Machine-learning estimates, not calculations

Q: What does ML-estimated r2SCAN+rVV10 give for K₃OI (100)/TlErS₂ (0001)?
A: The interface separation energy is 0.53 J/m^2.

Q: What does ML-estimated r2SCAN+rVV10 give for ThTe (111)/ScGe₂ (010)?
A: The interface separation energy is 2.75 J/m^2.

Task: estimate the ML-estimated r2SCAN+rVV10 result for Ti₃InN (110)/FePt (101).
Answer: interface separation energy 4.11 J/m^2

Task: estimate the ML-estimated r2SCAN+rVV10 result for PrCd (111)/WS₂ (0001) (remark: this method failed a lab check: work of separation).
Answer: interface separation energy 1.18 J/m^2

Task: estimate the ML-estimated r2SCAN+rVV10 result for MoP₂ (111)/Co₂AlSi₂ (011̄1).
Answer: interface separation energy 2.57 J/m^2

Q: What does ML-estimated r2SCAN+rVV10 give for NaCl (100)/BaTe (100)?
A: The interface separation energy is 0.27 J/m^2.

Q: What does ML-estimated r2SCAN+rVV10 give for CaF₂ (110)/Sr₂Ta₂O₇ (010)?
A: The interface separation energy is 1.43 J/m^2.

Q: What does ML-estimated r2SCAN+rVV10 give for ScSi (111)/NbP (001)?
A: The interface separation energy is 3.47 J/m^2.

Q: What does ML-estimated r2SCAN+rVV10 give for CuZn(110) on B-ended MoB2(0001) (rhombohedral MoB2 structure) (remark: this method has passed no lab check, and failed one on pairs that react)?
A: The work of interfacial separation per unit area is 2.86 J/m^2.

Task: estimate the ML-estimated r2SCAN+rVV10 result for Fd-3m Si(100) on P-4m2 Si3Ge(110) [diamond structure (100)].
Answer: interface separation energy 1.93 J/m^2

Q: What does ML-estimated r2SCAN+rVV10 give for the interface between Cr (110) and Si-terminated Mo₅Si₃ (110) (W5Si3 type) (remark: this method has passed no lab check, and failed one on pairs that react)?
A: The work of interfacial separation per unit area is 3.86 J/m^2.

Task: estimate the ML-estimated r2SCAN+rVV10 result for Cu₃Al (021)/BaS₃ (100) (remark: this method failed a lab check: work of separation).
Answer: interface separation energy 1.59 J/m^2

Q: What does ML-estimated r2SCAN+rVV10 give for LiPd (0001)/FeSn (0001)?
A: The interface separation energy is 3.17 J/m^2.

Task: estimate the ML-estimated r2SCAN+rVV10 result for SiSe₂ (010)/MgSiAs₂ (101).
Answer: interface separation energy 0.31 J/m^2

Q: What does ML-estimated r2SCAN+rVV10 give for Im-3m Cs(110) on P2/c InNbO4(010) (remark: this method failed a lab check: work of separation)?
A: The interface separation energy is 1.05 J/m^2.

Task: estimate the ML-estimated r2SCAN+rVV10 result for Fdd2 Y3Ge5(011) on Fm-3m Co2FeAl(100).
Answer: interface separation energy 3.8 J/m^2

Task: estimate the ML-estimated r2SCAN+rVV10 result for AuZn (100)/BPO₄ (100) (remark: this method failed a lab check: work of separation).
Answer: interface separation energy 0.46 J/m^2

Task: estimate the ML-estimated r2SCAN+rVV10 result for Nb₃Ge (111)/K₃Bi (101̄0) (remark: this method failed a lab check: work of separation).
Answer: interface separation energy 0.94 J/m^2

Task: estimate the ML-estimated r2SCAN+rVV10 result for NiB (010)/BaZnO₂ (011̄2) (remark: this method failed a lab check: work of separation).
Answer: interface separation energy 1.18 J/m^2

Task: estimate the ML-estimated r2SCAN+rVV10 result for CoGe₂ (201)/AlB2-type YSi₂ (101̄1).
Answer: interface separation energy 2.03 J/m^2

Task: estimate the ML-estimated r2SCAN+rVV10 result for the interface between Sr (111) and ZrN (110) (rock salt type) (remark: this method has passed no lab check, and failed one on pairs that react).
Answer: work of interfacial separation per unit area 1.94 J/m^2

Task: estimate the ML-estimated r2SCAN+rVV10 result for Zr₃Te (110)/rhombohedral MoS₂ (0001) (remark: this method failed a lab check: work of separation).
Answer: interface separation energy 2.2 J/m^2

Task: estimate the ML-estimated r2SCAN+rVV10 result for tetragonal HfO₂ (100)/ScAlO₃ (001).
Answer: interface separation energy 2.36 J/m^2

Task: estimate the ML-estimated r2SCAN+rVV10 result for Sn (110)/ZrS₂ (0001) (remark: this method failed a lab check: work of separation).
Answer: interface separation energy 0.43 J/m^2

Q: What does ML-estimated r2SCAN+rVV10 give for the interface between Be (0001) and LaOBr (001) (matlockite type) (remark: this method failed a lab check: a work of adhesion's change between two substrates)?
A: The work of interfacial separation per unit area is 0.19 J/m^2.

Task: estimate the ML-estimated r2SCAN+rVV10 result for ZnCl₂ (010)/CuAlS₂ (110).
Answer: interface separation energy 0.71 J/m^2

Task: estimate the ML-estimated r2SCAN+rVV10 result for Pd₂B (010)/Si (100) (remark: this method failed a lab check: work of separation).
Answer: interface separation energy 2.66 J/m^2

Q: What does ML-estimated r2SCAN+rVV10 give for Nb₅Te₄ (100)/Ni₂Si (001)?
A: The interface separation energy is 1.34 J/m^2.

Q: What does ML-estimated r2SCAN+rVV10 give for Ti (101̄0)/ScPt (110)?
A: The interface separation energy is 3.28 J/m^2.

Q: What does ML-estimated r2SCAN+rVV10 give for NbAu₂ (101̄0)/WSi₂ (001)?
A: The interface separation energy is 4.41 J/m^2.

Q: What does ML-estimated r2SCAN+rVV10 give for Zr₂Se (110)/BeSe (110) (remark: this method failed a lab check: work of separation)?
A: The interface separation energy is 1.39 J/m^2.

Q: What does ML-estimated r2SCAN+rVV10 give for Ag (111)/Te (101̄0) (remark: this method failed a lab check: work of separation)?
A: The interface separation energy is 0.86 J/m^2.